Every entry in this file is a machine-learned estimate of what the listed functional would return, not a calculated or measured result. Some random noise has been added.

The ML-HSE06 data give the total binding energy (fully separated minus clustered, neutral charge states throughout) for the vacancy-dopant cluster Bi2Al2V in Si-I as about 6.0 eV.
ML-HSE06 | Mg on Ge's site next to interstitial F in diamond-cubic Ge (Fd-3m) | binding energy for neutral pair from neutral constituents (positive means attraction) | 1.7 eV
Our ML-HSE06 estimate of the complex binding energy (positive if bound) for neutral pair from neutral constituents for the Co_i–S_Si center in zinc-blende Si0.5Ge0.5 (F-43m, no. 216, ordered alloy) is about 1.39 eV.
Note on a defect pair of a substitutional cobalt dopant and a lithium interstitial (Co_Ge–Liᵢ) in α-germanium: binding energy (positive if they attract) (between neutral defects) with ML-HSE06 is about 1.24 eV.
System: diamond cubic Si (Fd-3m) containing one vanadium atom in an interstitial position attached to a vacancy whose nearest neighbours include two Sb (remark: all defects neutral); functional: ML-HSE06; interstitial-to-cluster binding energy: about 2.5 eV.
If ML-HSE06 is used for one vanadium atom in an interstitial position trapped by a complex of one vacancy and two Ga on adjoining lattice sites in elemental silicon-I, the resulting incremental binding energy (separate cluster and interstitial minus the combined complex, all neutral) is 2.44 eV.
In the ML-HSE06 description of a single Pt interstitial added to a single Bi3V defect in Si-I (remark: all defects neutral), the interstitial trapping energy is 1.29 eV.
What does ML-HSE06 give for the E_bind (isolated defects minus complex) for neutral defects of Pt on Si's site next to interstitial H in zinc-blende SiGe (F-43m, an ordered alloy)? 1.96 eV.
The entry for the complex formed by a cadmium atom occupying a germanium lattice site and a barium atom occupying a silicon lattice site in zinc-blende Si0.5Ge0.5 (alloy in an ordered configuration) records the ML-HSE06 association energy (> 0 is attractive) for neutral pair from neutral constituents as 1.7 eV.
For interstitial Fe bound to a vacancy whose nearest neighbours include three Zn in α-Ge, the interstitial trapping energy (energy before capture minus energy after, neutral charge states throughout) expected from ML-HSE06 is 1.93 eV.
Our ML-HSE06 estimate of the binding energy Eb (neutral pair from neutral constituents, isolated defects minus complex) for a defect pair of a Mn-on-Ge substitution and a Nb-on-Ge substitution in zinc-blende Si0.5Ge0.5 (ordered alloy structure) is 1.3 eV.
For the Li–Hf complex (Li_{Ge}–Hf_{i}) in zinc-blende Si0.5Ge0.5 (F-43m, #216, atomically ordered alloy), the binding energy for neutral pair from neutral constituents (positive if bound) expected from ML-HSE06 is 3.1 eV.
This section concerns a complex of sulfur at an interstitial site and germanium-site boron (S_i–B_Ge) in zinc-blende SiGe (#216, long-range-ordered alloy), whose binding energy (positive if they attract) (between neutral defects) in ML-HSE06 is about 0.9 eV.
Within ML-HSE06, the full dissociation energy (cost of separating the cluster into a vacancy and individual dopants, all neutral) for a monovacancy with one S and two Bi substituted in its first shell in Si-I comes to 6.64 eV.
The short answer is that the ML-HSE06 interstitial binding energy (relative to the existing neutral cluster and a distant neutral interstitial, positive if bound) for the complex formed when an extra Au atom between lattice sites joins the vacancy-dopant cluster Be4V in diamond-cubic germanium (Fd-3m, #227) is 4.75 eV.
